compound & symmetry & system & functional & remark & result \\
\hline
a-Al$_{0.39}$Ta$_{0.35}$K$_{0.26}$O$_{1.59}$ & - & - & ML-r2SCAN+rVV10 & a learned potential made the glass & formation energy relative to the pure elements -3.00 eV per atom \\
Fe$_{0.59}$Ni$_{0.14}$Hf$_{0.05}$Ge$_{0.22}$ amorphous alloy & - & - & ML-r2SCAN meta-GGA & a learned potential made the glass & formation energy relative to the pure elements -0.03 eV per atom \\
CaNb$_2$O$_6$(010) on top of PbI$_2$(0001) [4H polytype] & - & - & ML-r2SCAN+rVV10 with HSE06 band edges & - & valence band step from the substrate to the film -2.01 eV \\
Hf$_2$LiNa$_3$S$_6$ & #12 & Sc on the Hf site & an ML model of the study of a defect (r2SCAN, against HSE06's band edges) & further charges may be stable & ΔE$_f$ of the defect at midgap under optimal growth conditions for its formation -0.10 eV \\
Bi3O2Te3 & I4/mmm & Te migration by the vacancy mechanism, path: the easiest & ML-r2SCAN on a learned potential's paths & - & migration energy barrier 0.71 eV \\
a-Ge$_{0.16}$As$_{0.33}$Se$_{0.19}$S$_{0.32}$ & - & - & an ML model of a learned potential & - & density ρ 3.54 g/cc \\
(11-20) ordered Mg$_{0.8}$Hg$_{0.2}$Se surface & #160 & - & ML-RPBE & - & carbon adsorption energy calculated with the RPBE functional 4.48 eV \\
BaGeB$_2$S$_6$ & #1 & - & ML-r2SCAN+rVV10 & without LO-TO splitting & ω$_{max}$(Γ) 692 cm⁻¹ \\